Surrogate-model predictions (not first-principles results).

Task: estimate the ML-r²SCAN+rVV10 result for SrHfO3(001)/MgB4(100) (remark: this method failed a lab check).
Answer: work of separation 1.5 J/m²

Task: estimate the ML-r²SCAN+rVV10 result for LuOI (P4/nmm) (at 300 K).
Answer: isotopically pure lattice thermal conductivity 5 W/(m K)

Task: estimate the ML-DFT-r2SCAN result for Fe2Cr3Mn6Y4B30 (C2).
Answer: predicted band gap 0.0 eV

Q: What does ML-r²SCAN+rVV10 give for Fm-3m CrN(100) on Im-3m Mo(111) (remark: this method failed a lab check)?
A: The work of separation is 3.2 J/m².

Q: What does ML-DFT-HSE06 give for the titanium tin oxide TiSnO3 (Pbam)?
A: The static dielectric constant is 109.

Q: What does ML-r²SCANh give for CaGeS2 (Pmc21)?
A: The static dielectric constant is 26.

Task: estimate the ML-DFT-r2SCAN result for the erbium zirconium tin sulfide Er10Zr3Sn2S25 (I-4m2).
Answer: bulk modulus 80 GPa

Task: estimate the ML-DFT-r2SCAN result for Sc3Al14Ga3Ni2Ge2 (Pnc2).
Answer: bulk modulus 98 GPa